* C$_{35}$W (Pc, No. 7): ML-r²SCAN estimated bandgap energy 0.0 eV
* Sc6In2ON (Fm-3m), (111) surface: ML-r²SCAN surface energy γ 1.5 J/m²
* WO$_{2}$Cl$_{2}$ (Pmc2$_{1}$, No. 26), Se$_{\mathrm{Cl}}$: ML-DD-RSH-CAM (remark: further charges may be stable) trap level E$_{t}$ − E$_{v}$ (+/0) 3.1 eV
* Cs$_{3}$HgCl$_{5}$ (Pnma, No. 62): ML-r2SCAN+rVV10 estimated bandgap energy 3.4 eV
* Cu$_{2}$AlBr$_{6}$ (P2$_{1}$2$_{1}$2, No. 18): ML-r2SCAN+U+rVV10 hole effective mass 7 m_0
* BaLaSb (P4/nmm, No. 129): ML-r2SCAN+rVV10 ΔE$_{f}$ -1.1 eV/atom
* Al0.6875Ga0.3125N/In0.1875Ga0.8125N on GaN(0001): ML-HSE06 + spin-orbit coupling (remark: this method failed a lab check) valence band offset ΔE$_{v}$ (positive if lower in In$_{0.1875}$Ga$_{0.8125}$N) -0.6 eV
* YSe/c-BN(110) interface: ML-r2SCAN with HSE06 band edges (remark: this method failed a lab check) Schottky barrier height for electrons 2.1 eV
* SrMg$_{3}$SiN$_{4}$ (I4$_{1}$/a, No. 88), Li$_{\mathrm{Sr}}$: ML-r2SCAN with HSE06 band edges (remark: further charges may be stable) acceptor ionization energy (0/−) 0.6 eV
* B3 BeTe(110) with an orthorhombic MgTe$_{2}$O$_{5}$(010) overlayer: ML-r2SCAN+rVV10 with HSE06 band edges valence band offset ΔE$_{v}$ (positive if lower in BeTe) -1.8 eV
* P in Ni at 800 K: ML-r²SCAN free energy change per solute atom on segregation from the bulk to grain boundaries -1.0 eV
* Si$_{0.77}$La$_{0.16}$Y$_{0.07}$O$_{1.565}$N$_{0.213}$ glass: ML-r²SCAN (remark: a learned potential made the glass) formation energy -2.8 eV/atom
* 87B$_{2}$O$_{3}$–9P$_{2}$O$_{5}$–4Al$_{2}$O$_{3}$ glass (mol%): ML-r²SCAN (remark: a learned potential made the glass) total dielectric constant (electronic + ionic) 3.7
* NiPt$_{4}$Au (P4/mmm, No. 123): ML-r²SCAN estimated bandgap energy 0.0 eV
* Tl$_{3}$CrF$_{6}$ (P2$_{1}$/c, No. 14): ML-r2SCAN+U and HSE06 electronic contribution to the dielectric constant 3.2
* (111)-oriented YRuSi$_{2}$ surface (P2$_{1}$/m, No. 11): ML-r²SCAN surface energy γ 1.5 J/m²